Machine-learning estimates, not calculations

Mo<sub>3</sub>Ge(100) (Pm-3n) on top of Mo<sub>3</sub>Si(100) (Pm-3n) was studied in ML-predicted r2SCAN+rVV10, where its W<sub>sep</sub> equals 5.14 J/m2.

Yb(100) (Fm-3m) on top of CaH<sub>2</sub>(011) (Pnma) was studied in ML-predicted r2SCAN+rVV10 (remark: this method failed a lab check: work of separation), where its W<sub>sep</sub> equals 1.09 J/m2.

WC(10-10) (P-6m2) on top of Sr<sub>2</sub>NI(0001) (R-3m) was studied in ML-predicted r2SCAN+rVV10 (remark: this method failed a lab check: work of separation), where its W<sub>sep</sub> equals 0.3 J/m2.

Within ML-predicted r2SCAN+rVV10, P63/mmc Ti2AlC(0001) on R-3m PtCoO2(0001) is found to have a W<sub>sep</sub> of 7.29 J/m2.

Within ML-predicted r2SCAN+rVV10, P6/mmm AlB2(10-12) on I4/mcm Ir3Si(101) is found to have a W<sub>sep</sub> of 4.05 J/m2.

Within ML-predicted r2SCAN+rVV10, NiTe<sub>2</sub>(0001) (P-3m1) on top of Na(111) (Im-3m) is found to have a W<sub>sep</sub> of 1.05 J/m2.

I-42d AgAlSe2(101) on P42/mnm TiO2(110) was studied in ML-predicted r2SCAN+rVV10, where its W<sub>sep</sub> equals 0.98 J/m2.

Within ML-predicted r2SCAN+rVV10, Y<sub>2</sub>BiO<sub>2</sub>(001) (I4/mmm) on top of PtGe(001) (Pnma) is found to have a W<sub>sep</sub> of 2.8 J/m2.

Be(0001) on a Nb<sub>2</sub>C(01−12) substrate was studied in ML-predicted r2SCAN+rVV10 (remark: this method has passed no lab check, and failed one on pairs that react), where its W<sub>sep</sub> equals 3.2 J/m2.

Within ML-predicted r2SCAN+rVV10, Cd(0001) on an α-cristobalite-type SiO<sub>2</sub>(001) substrate (remark: this method failed a lab check: a work of adhesion's change between two substrates) is found to have a W<sub>sep</sub> of 0.91 J/m2.

Within ML-predicted r2SCAN+rVV10, Ag<sub>3</sub>Sn(100) (Pmmn) on top of InTe(111) (Fm-3m) is found to have a W<sub>sep</sub> of 0.99 J/m2.

Within ML-predicted r2SCAN+rVV10, TaSi<sub>2</sub>(10-11) (P6<sub>4</sub>22) on top of YSi<sub>2</sub>(11-20) (P6/mmm) is found to have a W<sub>sep</sub> of 2.17 J/m2.

NaCl(100) (Fm-3m) on top of BaMgF<sub>4</sub>(010) (Cmc2<sub>1</sub>) was studied in ML-predicted r2SCAN+rVV10, where its W<sub>sep</sub> equals 0.56 J/m2.

TmTl(110) (Pm-3m) on top of Ba<sub>3</sub>SnO(100) (Pm-3m) was studied in ML-predicted r2SCAN+rVV10, where its W<sub>sep</sub> equals 1.38 J/m2.

TiSi<sub>2</sub>(021) (Cmcm) on top of LiI(111) (Fm-3m) was studied in ML-predicted r2SCAN+rVV10 (remark: this method failed a lab check: work of separation), where its W<sub>sep</sub> equals 0.42 J/m2.

Within ML-predicted r2SCAN+rVV10, Cu(100) (Fm-3m) on top of TaNi<sub>3</sub>(001) (Pmmn) is found to have a W<sub>sep</sub> of 3.92 J/m2.